formula & space group & theory & density [g/cm³] \\
\hline
Y3Sb2 & R-3m & ML-r²SCAN+rVV10 & 5.6 \\
MgBeZr2As4 & I-4 & ML-DFT-r2SCAN & 5.0 \\
Pd4AuAl & Cmmm & ML-DFT-r2SCAN & 12 \\
Ag12Zn3Ga & P4/mmm & ML-DFT-r2SCAN & 10 \\
Ti3SnTe6 & R-3 & ML-DFT-r2SCAN & 5.7 \\
RuN & P-6m2 & ML-DFT-r2SCAN & 10 \\
Tb6As22Zr & R3m & ML-DFT-r2SCAN & 6.9 \\
Si2Te3 & P1 & ML-r²SCAN+rVV10 & 4.1 \\